Estimates, from a fitted model

For each compound: ML-estimated a-axis length [Å]; ML-estimated T_m [K]
tetragonal Ba$_{2}$Sb$_{2}$Zn$_{3}$O$_{2}$ (I4/mmm, tetragonal), 4.31 1443
hexagonal GdCCo$_{4}$ (P6/mmm, hexagonal), 5.10 1634
hexagonal Na$_{10}$N$_{3}$F (P-6m2, hexagonal), 5.73 897
hexagonal CeReB$_{3}$ (P6$_{3}$/mmc, hexagonal), 5.76 2418
cubic double perovskite Ba$_{2}$GdRuO$_{6}$, 7.9 2209
tetragonal NiTl$_{2}$Hg$_{2}$ (P4$_{2}$/mnm, tetragonal), 7.3 612
cubic In$_{0.666}$Ag$_{0.0432}$Pd$_{0.902}$Au$_{0.3888}$ (Pm-3m, cubic), 4.31 1227
cubic Ni$_{0.85}$Pd$_{0.15}$ (Fm-3m, cubic), 4.00 1635
CdSiAg2Te4 (I-42m), 6.28 978
tetragonal Rb$_{3}$NbB$_{8}$ (I-42m, tetragonal), 5.65 1872
cubic Cs$_{3}$Hg$_{19.92}$Ga$_{0.08}$ (Pm-3n, cubic), 9.7 403
tetragonal CaSb$_{2}$Pd$_{2}$ (P4/nmm, tetragonal), 4.55 1356
hexagonal WCoAs$_{2}$ (P6$_{3}$/mmc, hexagonal), 3.46 1543
GdMnAu (F-43m), 7.7 1530
tetragonal CaNiSn (P4/nmm, tetragonal), 5.11 1292
trigonal Nb$_{0.04}$Ti$_{0.96}$S$_{2}$ (P-3m1, trigonal), 3.37 1458
cubic Sn$_{1.71}$Zr$_{2.29}$ (Pm-3n, cubic), 8.3 2156
tetragonal CaFMnS (P4/nmm, tetragonal), 3.89 1605
cubic NaNi$_{7}$Se$_{12}$ (Im-3, cubic), 8.6 1065
cubic Ca$_{3.43}$Li$_{0.57}$Bi$_{3}$ (I-43d, cubic), 10.0 1394
CsZrS2Br (Pm-3m), 4.98 1336
hexagonal Al$_{5}$Ni$_{2}$ (P6$_{3}$/mmc, hexagonal), 7.1 1312
cubic InFe$_{2}$Co (F-43m, cubic), 5.92 1428
tetragonal Sr$_{2}$B$_{8}$Ni$_{7}$ (P4$_{2}$/m, tetragonal), 6.01 1687
cubic Cs$_{2}$Mn$_{3}$ZnO$_{8}$ (P2$_{1}$3, cubic), 8.8 1391
Li3SBr (Pm-3m), 4.41 1116
Zr6RhSb2 (P-62m), 7.7 2145
AgIn3As2Se2 (P-4m2), 4.36 1175
TmIn2Pd2 (I4/mmm), 5.58 1422
tetragonal NMn$_{2}$PrSn$_{2}$ (P4/mmm, tetragonal), 4.42 1393
hexagonal GaSbPt$_{3}$ (P6$_{3}$/mmc, hexagonal), 4.68 1262
cubic Rb$_{2}$TiFeP$_{3}$O$_{12}$ (P2$_{1}$3, cubic), 8.9 1269